Values estimated by a neural network for known or invented materials (not calculations)

| compound | space group | system | method | remark | formation energy for EF in the middle of the band gap [eV] |
|---|---|---|---|---|---|
| YGaO3 | Pnma | interstitial Pd, in the growth that favours it most | ML-r2SCAN with HSE06 band edges | further charges may be stable | 6.02 |
| calcium selenide CaSe | Fm-3m, No. 225 | lanthanum-on-calcium substitution, defect formation energy minimized over growth conditions | ML-r2SCAN+rVV10 with HSE06 band edges | further charges may be stable | -0.69 |